Surrogate-model predictions

{"compound": "Fm-3m BaSe(100) on P-31m SrSb2O6(10-12)", "method": "ML-r2SCAN+rVV10", "work per unit area to separate the interface into two free surfaces [J/m2]": 0.75}